A fitted model's guesses for possibly hypothetical materials.

Compound	Space group	Functional	Result
samarium(III) fluoride	#165	ML-DFT-r2SCAN	electronic dielectric permittivity εel (r2SCAN meta-GGA) 2.70
Y2ZnO4	#12	ML-DFT-HSE06	electronic contribution to the dielectric constant 3.57